Estimates, from a fitted model

For each compound: ML-estimated band gap [electron volts]; ML-estimated Young modulus [GPa]; ML-estimated atomic volume Ω [Å³]; ML-estimated melting point [K]; ML-estimated bulk modulus [gigapascals]
ScAgTe2 0.79 54 26.8 1322 46.8
Cu₃TlTiS₄ 1.8 58 20.4 1182 51
RbZn2BiI2O3 3.5 35 25.8 1064 27.1
PbLi₅KO₉ 3.0 80 10.84 949 58
TlHgI3 [Cmcm] 2.4 19 38.9 524 15.6
Nb₄K₂O₁₁ 3.6 130 14.59 1670 91
Ba₀.₀₄Cs₁.₉₆NbCuSe₄ 2.2 22 33.5 1166 18.2
PbSn₂N₂O₁₁ 3.2 52 14.27 831 44.0
K2Co3Rh9Cl2O26 1.3 100 12.63 1282 102
KFe₂Bi₀.₅Y₀.₅O₅ 1.9 130 13.01 1502 115
Ag₈SiSe₆ 1.1 34 21.9 1076 48.0
Pt₂La₂Se₅ [P4₂/m] 0.9 80 23.4 1599 81
Sr₂Sb₂O₆.₉₃S₀.₀₇ 4.3 200 13.33 1858 154
silver tellurate 2.1 46 14.01 982 80
Rb2CdI4 3.6 12 45.6 690 10.1
Al0.41In0.05Ga0.54Sb0.04N0.96 3.3 260 11.71 1995 183
BiI₀.₃Br₀.₇O 2.0 54 22.1 912 41.8
As₀.₉₇O₀.₀₃ 0.9 54 23.1 763 33.9
AlRbSe₃ 2.3 22 30.0 873 16.6
Na2CdSiS4 3.3 35 23.1 1158 36.2
Lu₀.₇Yb₀.₃VO₄ 3.6 150 12.94 2059 147
Mg1.5Zn0.5HfO4 5.5 210 11.21 2093 160
Rb6FeTe4Cl 1.6 19 40.8 976 15.9
Cs₃NaSi₃S₈ 3.9 22 29.0 933 16.2
BaLi1.7GeAu0.3Se4 2.0 43 25.5 1100 34.8
BaGeP₂ [Cmce] 1.5 62 25.8 1408 48.9
Tb(AgTe)3 0.60 43 26.9 1217 44.3
V₂LiN₃O₁₃ 2.9 36 12.79 552 23.0
Ga₂SiS 1.8 100 21.4 1042 70
Ni2Si0.9Ti0.1O4 3.8 220 9.72 1924 194
CsDyMnTe3 1.6 30 36.5 1385 20.1
ZnS₀.₈V₀.₂O₄ 3.6 80 12.14 1064 69